Estimated by a model fitted to DFT

1. wurtzite GaN (P63mc), interstitial Fe next to interstitial vanadium (V, which isn't a vacancy): ML-HSE06 binding energy (neutral pair from neutral constituents, energy cost of separating the pair) 0.9 eV
2. 4H-SiC (P63mc), P on C's site next to interstitial vanadium (V, which isn't a vacancy): ML-DFT-HSE06 pair binding energy (P_C• + vanadiumᵢ••• -> (P_C-vanadiumᵢ)••••, energy released on pairing) -1.14 eV
3. rock-salt MgO, single Fe atom replacing Mg directly beside an extra Fe atom between lattice sites: ML-HSE06 binding energy (positive if they attract) (Fe_Mg(0) + Fe_i(+1) → Fe_Mg–Fe_i(+1)) 0.58 eV
4. rutile (TiO2), Sb-on-Ti substitution immediately neighbouring a single As atom replacing O: ML-predicted HSE06 binding energy when E_F lies at the host's own trapped hole's level -0.4 eV
5. In0.5Ga0.5As, with In and Ga in alternate (001) planes (the real alloy is mostly random), complex of the B_In substitutional defect and substitutional Ta on the Ga site at nearest-neighbour separation: ML-HSE06 binding energy evaluated at mid-gap 0.03 eV
6. alpha-SnO (P4/nmm), complex of Zn on the Sn site and a Na atom at an interstitial site: estimated HSE06 neutral-state association energy 0.67 eV
7. SiGe, ordered as zinc blende (the real alloy is random), nearest-neighbor pair of scandium replacing a germanium atom and a sodium atom occupying a silicon site: estimated HSE06 binding energy at E_F = the conduction band's bottom -0.43 eV
8. cubic In2O3, complex of arsenic substituting for oxygen and a chromium interstitial: estimated HSE06 fixed-charge binding energy for As_O(+3) + Cr_i(+3) → As_O–Cr_i(+6) -1.86 eV
9. Hf0.5Zr0.5O2 in hafnia's polar orthorhombic form, with Hf and Zr in alternate (001) planes, barium atom occupying a hafnium site paired with nitrogen at an oxygen site: ML-HSE06 pair binding energy (Ba_Hf(0) + N_O(+3) → Ba_Hf–N_O(+3)) 2.48 eV
10. wurtzite ZnO, B_Zn-V_O pair: estimated HSE06 binding energy (positive if they attract) (between neutral defects) -0.21 eV
11. baddeleyite (zirconium oxide), vanadium in an interstitial position neighboring a rhenium-for-zirconium substitution: estimated DFT-HSE06 binding energy (positive if they attract) (between neutral defects) 0.98 eV
12. hexagonal La2O3, 1NN complex of interstitial Fe with a single Y atom replacing La: ML-estimated HSE06 binding energy (positive if they attract) (Y_La(-1) + Fe_i(0) → Y_La–Fe_i(-1)) 0.31 eV
13. BN (F-43m), Na_B-V_B pair: ML-HSE06 binding energy (positive if they attract) (Na_B(+1) + v_B(0) → Na_B–v_B(+1)) 3.55 eV
14. zinc-blende GaAs, Cd on Ga's site next to Zr on Ga's site: ML-estimated HSE06 binding energy in the neutral charge state 1.66 eV
15. silicon, Ag occupying one Si site immediately neighbouring the Cu interstitial: ML-estimated HSE06 energy gain upon Ag_Si(-1) + Cu_i(+1) → Ag_Si–Cu_i(0) 0.99 eV
16. zinc-blende GaP (F-43m), nearest-neighbour configuration of an extra K atom between lattice sites and the Cl_P substitutional defect: ML-predicted HSE06 pair binding energy at total charge +3 -0.69 eV
17. molybdenite (MoS2) (P63/mmc), Ti_Mo substitutional defect directly beside Ta on the Mo sublattice: ML-HSE06 binding energy (Fermi level at the valence band's top) -0.04 eV
18. wurtzite AlN, one P atom in place of a host Al atom immediately neighbouring Fe at an interstitial site: estimated HSE06 equilibrium binding energy at the conduction band's bottom 1.68 eV
19. zinc-blende ZnSe (F-43m), Ti in place of one Zn atom beside a Te_Se substitution: ML-HSE06 binding energy, neutral complex from neutral partners 0.25 eV
20. bixbyite Sc2O3, substitutional Mg on the Sc site and As on the O sublattice side by side: ML-HSE06 binding energy when E_F lies at the conduction band's bottom -0.02 eV
21. fluorite CaF2, Ga replacing a Ca atom paired with a K interstitial: surrogate HSE06 binding energy (positive if they attract) (Ga_Ca(+1) + K_i(+1) → Ga_Ca–K_i(+2)) 0 eV
22. rhombohedral LaAlO3 (R-3c), Mg_Al substitutional defect in the first coordination shell of the Li-on-La substitution: surrogate HSE06 binding energy for all-neutral constituents 0.91 eV
23. monoclinic Ga2O3, La substituting for Ga beside B substituting for Ga: ML-estimated HSE06 binding energy with the Fermi level at the host's own trapped hole's level 0.63 eV
24. Cu2O (Pn-3m), complex of a Hf atom occupying a Cu site and a Ni_i interstitial: ML-estimated HSE06 energy lowering upon pairing, Hf_Cu(+1) + Ni_i(+1) → Hf_Cu–Ni_i(+2) -0.37 eV